According to ML-HSE06 with spin–orbit coupling, In$_{x}$Al$_{1-x}$As (x = 0.75)/Hg$_{x}$Cd$_{1-x}$S (x = 0.25) on InP(001) (remark: this method failed a lab check) has an electron barrier from the first layer into the second of -0.36 eV.